Estimates, from a fitted model

# ML-estimated thermal conductivity [W/mK]; ML-estimated formation enthalpy [eV per atom]; ML-estimated average volume per atom [Å³]; ML-estimated polycrystalline shear modulus [gigapascals]
NiZrGe (F-43m, #216): 7.4 -0.83 15.68 87
Cr3Zn2NbS9: 2.4 -1.00 18.33 40.1
LaLiSi2O6: 2.8 -3.31 12.19 48.7
BiBeLi: 8 -0.21 18.60 36.8
Nd0.05Zr0.95CoSb: 13 -0.79 18.70 80
Mg0.97Zn0.03SiO3: 7.8 -3.20 9.96 97
GdNdO3 (C2/m, #12): 2.1 -3.76 14.94 64
WGd2O6: 2.7 -3.23 13.19 63
BiSnBaS3F: 0.65 -1.50 25.3 19.5
Cu0.47Mg0.53O: 9 -1.98 9.61 85
BiAgY2S5: 0.78 -1.39 23.0 26.1
Eu3As2Se8 (R-3c, #167): 0.9 -1.18 26.5 18.0
Hg2Cd2MgTe5: 0.70 -0.46 33.3 13.7
Co3Sn0.44Al1.56S2: 3.2 -0.63 14.07 69
Ni2PrP2: 19 -1.03 14.81 75
Mg0.94Ca0.06SiN2Yb0.02Cl0.03: 12 -1.41 11.08 99